According to ML-RPBE, Ta₂PdTe₆(110) surface (space group C2/m) has an adsorption energy of N by RPBE of 1.13 eV.
At the ML-RPBE level, Ag₄ZnIr(113) surface (space group P4/nmm) shows an adsorption energy of H by RPBE of -0.26 eV.
According to ML-r²SCAN, Mg₃Zr₂N₄(0001) surface (space group P3̄m1) has an adsorption energy of H by r2SCAN of -0.79 eV.
According to ML-RPBE, the (01-11) surface of MoRu14WO32 (space group P3m1) has an adsorption energy of H by RPBE of -0.75 eV.
According to ML-r²SCAN, LuHfGe(001) surface (space group P4/nmm) has an adsorption energy of H by r2SCAN of -0.34 eV.
According to ML-r²SCAN, LaCuGa(112̄1) surface (space group P6̄2m) has an adsorption energy of H by r2SCAN of -0.83 eV.
According to an ML model of the study of adsorption in HSE06+D4 (starting from r2SCAN's structures), Al₂SnO₅(101̄) surface (space group C2/c) has an adsorption energy of H by HSE06+D4 of -0.80 eV.
According to ML-RPBE, the (100) surface of Cd3BeTe4 (space group I-42m) has an adsorption energy of OH by RPBE of 0.67 eV.
At the ML-BEEF-vdW, on RPBE's structures level, Zr₂Cd₁₄TcPt₂(134̄1) surface (space group R3) shows an adsorption energy of O by BEEF-vdW of -1.22 eV.
At the ML-RPBE level, FeCu₄SnGeS₇(101̄) surface (space group P1) shows an adsorption energy of N by RPBE of 1.84 eV.
At the ML-RPBE level, As₂Pd₄Ga₃(021) surface (space group Cmce) shows an adsorption energy of N by RPBE of 1.24 eV.
At the ML-r²SCAN level, BaIr₂Sn₂(023) surface (space group P2₁/c) shows an adsorption energy of S by r2SCAN of -1.97 eV.
At the ML model of the study of adsorption in HSE06+D4 (starting from r2SCAN's structures) level, the (11-20) surface of La3Ti6In3Ga3Si11 (space group R-3) shows an adsorption energy of S by HSE06+D4 of -2.59 eV.
According to ML-RPBE, Ti₃Sn₇O₂₀(010) surface (space group Cmmm) has an adsorption energy of H by RPBE of -1.18 eV.
At the ML-RPBE level, PdSi(011) surface (space group Pnma) shows an adsorption energy of O by RPBE of -0.37 eV.
According to ML-RPBE, TaW₃B₄(110) surface (space group Cm) has an adsorption energy of H by RPBE of -0.36 eV.